compound & space group & system & method & result \\
\hline
MoGaTe2 & F-43m, #216 & (111) face & ML-r²SCAN & E_ads(H) from r2SCAN -0.3 eV \\
ZrY2GeSe6 & C2/m, #12 & (20-1) face & an ML model of the study of adsorption in HSE06+D4 (starting from r2SCAN+rVV10's structures) & HSE06-D4 adsorption energy of CO -0.5 eV \\
VAg6 & C2/m, #12 & (31-1) face & ML-RPBE & DFT (RPBE) adsorption energy for H* 0.0 eV \\
V5Si3B & P6_3/mcm, #193 & (11-22) face & ML-RPBE & DFT (RPBE) adsorption energy for H* -0.7 eV \\
Hf2CH & R-3m, #166 & (10-14) face & ML-RPBE & DFT (RPBE) adsorption energy for H* -0.8 eV \\
Nb2Ti3Zn2C4 & R-3m, #166 & (0001) face & ML-r²SCAN & energy of adsorption of CO (r²SCAN meta-GGA) -0.5 eV \\
Pd4Al2YLa & C222, #21 & (111) face & an ML model of the study of adsorption in HSE06+D4 (starting from r2SCAN's structures) & E_ads(H) from HSE06+D4 -0.7 eV \\
Cu3AsP & Cmcm & (100) surface & ML-RPBE & DFT-RPBE CH3 adsorption energy 0.7 eV \\
Pt2RhCu2 & P4/nmm, #129 & (001) face & ML-BEEF-vdW, on RPBE's structures & adsorption energy ΔE_ads of COOH calculated with the BEEF-vdW functional -0.5 eV \\
BeHg4Se4Te & Imm2 & (100) surface & ML-r²SCAN & E_ads(F) from r2SCAN 0.3 eV \\
VPt6Mg & P4/mmm & (112) surface & ML-r²SCAN & E_ads(S) from r2SCAN -2.2 eV \\
SrNi2As4 & I4/mmm & (102) surface & ML-RPBE & DFT (RPBE) adsorption energy for O* 0.3 eV \\
TaHf4N4 & I4/m, #87 & (001) face & ML-RPBE & DFT-RPBE OH adsorption energy -1.4 eV \\
Ca3LaB4S6 & P-4m2 & (112) surface & ML-RPBE & DFT (RPBE) adsorption energy for H* -0.5 eV \\
ZnGaFe3Ge & P1 & (110) surface & ML-RPBE & DFT-RPBE CH3 adsorption energy 0.7 eV \\
Rh5V & Cmmm, #65 & (132) face & an ML model of the study of adsorption in HSE06+D4 (starting from r2SCAN's structures) & E_ads(H) from HSE06+D4 -1.0 eV \\
TlSb8Se14S2 & Pmm2, #25 & (010) face & ML-RPBE & DFT (RPBE) adsorption energy for O* 1.6 eV \\
Zr3Y4O12 & P1, #1 & (-412) face & ML-r²SCAN & E_ads(H) from r2SCAN 0.7 eV \\
Sc2Te & Pnma, #62 & (100) face & ML-r²SCAN & E_ads(H) from r2SCAN -1.3 eV \\
Cu5Au3Te & Cmcm & (100) surface & ML-r²SCAN & E_ads(C) from r2SCAN 4.1 eV \\
Ca8VGe7Pt4 & Pmma & (100) surface & an ML model of the study of adsorption in HSE06+D4 (starting from r2SCAN's structures) & E_ads(Cl) from HSE06+D4 -2.6 eV \\
NH4ZnF3 & P-4m2, #115 & (114) face & ML-RPBE & DFT (RPBE) adsorption energy for H* 1.1 eV \\
Rb12Cd6In & R-3 & (0001) surface & ML-r²SCAN & E_ads(S) from r2SCAN -2.1 eV \\
Pb14Ir7C3 & Fm-3m, #225 & (111) face & ML-r²SCAN & E_ads(O) from r2SCAN 0.4 eV \\
Hf3LiN4 & I4/mmm, #139 & (001) face & an ML model of the study of adsorption in HSE06+D4 (starting from r2SCAN's structures) & HSE06-D4 adsorption energy of OH -1.3 eV \\
Zn2Fe13Si4 & R-3m, #166 & (0001) face & ML-BEEF-vdW, on RPBE's structures & BEEF-vdW hydrogen adsorption energy E_ads -0.4 eV \\
GaAs & P6_3mc, #186 & (11-20) face & ML-RPBE & DFT-RPBE CO adsorption energy -0.2 eV \\
Zr2HfC3 & P-3m1, #164 & (01-12) face & an ML model of the study of adsorption in HSE06+D4 (starting from r2SCAN's structures) & E_ads(H) from HSE06+D4 -0.8 eV \\
Tm2S3 & P2/m & (210) surface & an ML model of the study of adsorption in HSE06 (starting from r2SCAN's structures) & S adsorption energy (HSE06) 0.2 eV \\
AlFeB2O6 & R-3, #148 & (10-14) face & an ML model of the study of adsorption in HSE06+D4 (starting from r2SCAN's structures) & HSE06-D4 adsorption energy of NH3 -1.6 eV \\
Rh3Ru2Ge & P-3m1, #164 & (0001) face & an ML model of the study of adsorption in HSE06 (starting from r2SCAN's structures) & H adsorption energy (HSE06) -0.5 eV \\
AlZnCu4 & Pmmn, #59 & (001) face & ML-r²SCAN & E_ads(H) from r2SCAN -0.2 eV \\